Output of a DFT surrogate for real and hypothetical materials.

Task: estimate the ML-DFT-r2SCAN result for RaGe6B3N11 (Imm2).
Answer: piezoelectric voltage constant g_33 maximized over crystal orientation 26 mV m/N